Properties predicted by machine learning for materials that may not exist

With ML-HSE, we obtain for ordered GaAs$_{0.75}$P$_{0.25}$ in P$\bar{4}$3m, No. 215 an estimated band gap of 1.68 eV.
With ML-HSE, we obtain for Sn2As6Pb2BrCl in R-3m an estimated band gap of 0.37 eV.
Calculations on K6Mg3InF15 in P21/c with ML-HSE yield an estimated band gap of 8.06 eV.
Calculations on Ca$_{3}$GeO$_{5}$ in P6$_{3}$mc, No. 186 with ML-evGW0 yield an estimated band gap of 4.90 eV.
With ML-HSE, we obtain for Li4CdGe2SSe6 in Cc an estimated band gap of 2.94 eV.
With ML-DD-r2SCANH, we obtain for LiF in P6$_{3}$/mmc, No. 194 an estimated band gap of 11.26 eV.
Calculations on Rb2ScHfO3N in Pmm2 with ML-HSE yield an estimated band gap of 3.58 eV.
Calculations on RbB$_{4}$CN$_{3}$ in Aem2, No. 39 with ML-HSE yield an estimated band gap of 1.98 eV.
With ML-HSE, we obtain for K$_{3}$Br$_{2}$Cl in P$\bar{3}$m1, No. 164 an estimated band gap of 5.76 eV.
Calculations on P$_{3}$PdRh$_{3}$S$_{10}$ in P2$_{1}$2$_{1}$2$_{1}$, No. 19 with ML-HSE yield an estimated band gap of 1.91 eV.
With ML-HSE, we obtain for HfAsS in C2/m, No. 12 an estimated band gap of 0.00 eV.
With ML-GW (G0W0@r2SCAN), we obtain for Lu$_{6}$Sr$_{2}$BaO$_{12}$ in I4$_{1}$/a, No. 88 an estimated band gap of 5.69 eV.